Neural-network predictions for materials that may not exist (not simulated directly)

La0.5Bi0.5Lu0.5Y0.5O3/Pb0.5Ca0.5HfO3, pseudomorphic on NaTaO3(001) | an ML model of a dielectric-dependent hybrid+SOC (remark: this method failed a lab check) | valence band step from Ca0.5Pb0.5HfO3 to La0.5Bi0.5Lu0.5Y0.5O3: -0.06 eV
glassy aluminum silicon tantalum oxide (Al0.55Si0.37Ta0.08O1.765) | ML-r²SCAN (remark: a learned potential made the glass) | energy of formation (E_form): -3.01 eV atom⁻¹
Ca2PbZrO6 (calcium lead zirconium oxide) (R-3), neutral vacant oxygen site (Va_O), O-rich | ML-r²SCAN | ΔE_f: 2.78 eV
BaCCoF2O3 (P63) | ML-r²SCAN+U and HSE06 | high-frequency dielectric constant ε_∞: 2.75